{"compound": "Ca3O16Se6Sr", "space_group": "P-1", "method": "ML-DFT (r2SCAN)", "static dielectric constant": 9.2}
{"compound": "SrHfN2", "space_group": "P4/nmm", "method": "ML-DFT (r2SCAN)", "static dielectric constant": 23.8}
{"compound": "Cu5S10Si2Sr2Y", "space_group": "P-1", "method": "ML-r2SCANh", "static dielectric constant": 11.8}
{"compound": "CaORa3Sb2", "space_group": "I4mm", "method": "ML-r2SCAN and r2SCAN+rVV10", "static dielectric constant": 21.5}
{"compound": "BaS9W2Y2", "space_group": "C2", "method": "ML-DFT (r2SCAN)", "static dielectric constant": 13.3}
{"compound": "B6CrLaO18Zn6", "space_group": "R-3", "method": "ML-r2SCAN+U and HSE06", "static dielectric constant": 11.5}
{"compound": "CdCu2Ge3S8", "space_group": "R-3m", "method": "ML-r2SCAN+rVV10", "static dielectric constant": 16.0}
{"compound": "CaMn4O15Si5", "space_group": "P1", "method": "ML-r2SCAN+U and HSE06", "static dielectric constant": 8.7}
{"compound": "Ac2O3Rh2Se3", "space_group": "R-3c", "method": "ML-DFT (r2SCAN)", "static dielectric constant": 23.3}
{"compound": "LaGdO3 (lanthanum gadolinium oxide)", "space_group": "Pm-3m", "method": "ML-r2SCANh", "static dielectric constant": 66}
{"compound": "Ca4SbCl5", "space_group": "Cmmm", "method": "ML-r2SCANh", "static dielectric constant": 8.0}
{"compound": "NiCrO4 (nickel chromate)", "space_group": "Cmcm", "method": "ML-r2SCAN+U and HSE06", "static dielectric constant": 7.6}
{"compound": "CdHg2SeTe4Zn", "space_group": "R3", "method": "ML-r2SCAN and r2SCAN+rVV10", "static dielectric constant": 17.2}
{"compound": "F6Fr3Np", "space_group": "C2/m", "method": "ML-DFT (r2SCAN)", "static dielectric constant": 9.1}
{"compound": "VF3·2H2O", "space_group": "P2_1/c", "method": "ML-r2SCAN+U and HSE06", "static dielectric constant": 5.32}
{"compound": "Ba2BrF3", "space_group": "P-3m1", "method": "ML-DFT (r2SCAN)", "static dielectric constant": 8.3}
{"compound": "CuLi7O10Te2", "space_group": "P-1", "method": "ML-DFT (r2SCAN)", "static dielectric constant": 13.1}
{"compound": "InNaSe2", "space_group": "Fd-3m", "method": "ML-r2SCAN+rVV10", "static dielectric constant": 15.8}
{"compound": "Mn5Cr2RhO16", "space_group": "P321", "method": "ML-r2SCAN+U and HSE06", "static dielectric constant": 18.4}
{"compound": "P2Sn2Sr", "space_group": "P4_2mc", "method": "ML-DFT (r2SCAN)", "static dielectric constant": 19.1}
{"compound": "HfO(SeO3)", "space_group": "Pnma", "method": "ML-DFT (r2SCAN)", "static dielectric constant": 11.6}
{"compound": "YAsO4 (yttrium arsenate)", "space_group": "I4_1/a", "method": "ML-DFT (r2SCAN)", "static dielectric constant": 12.1}
{"compound": "Se5Sn2Sr3", "space_group": "Cm", "method": "ML-r2SCAN and r2SCAN+rVV10", "static dielectric constant": 37.3}
{"compound": "Ca2SnGeN4", "space_group": "Pmn21", "method": "ML-DFT (r2SCAN)", "static dielectric constant": 11.4}
{"compound": "B2CaCl8", "space_group": "R3m", "method": "ML-DFT (r2SCAN)", "static dielectric constant": 4.08}
{"compound": "AsGaO7Y2", "space_group": "Imma", "method": "ML-r2SCAN, with HSE06's ε∞", "static dielectric constant": 18.8}
{"compound": "F6InSnTi", "space_group": "P1", "method": "ML-r2SCAN+U+rVV10 and HSE06", "static dielectric constant": 17.7}
{"compound": "Rb2NiSe2", "space_group": "Ibam", "method": "ML-r2SCAN and HSE06", "static dielectric constant": 7.8}
{"compound": "AgGeLaSTe2", "space_group": "Cmcm", "method": "ML-r2SCAN and r2SCAN+rVV10", "static dielectric constant": 44.9}
{"compound": "Li4Mn9P6F52", "space_group": "I-42d", "method": "ML-r2SCAN+U and HSE06", "static dielectric constant": 5.73}
{"compound": "CdHf2O6Sr", "space_group": "P4_2/nmc", "method": "ML-DFT (r2SCAN)", "static dielectric constant": 46.7}
{"compound": "O6ScY3", "space_group": "Cmc2_1", "method": "ML-r2SCAN, with HSE06's ε∞", "static dielectric constant": 15.3}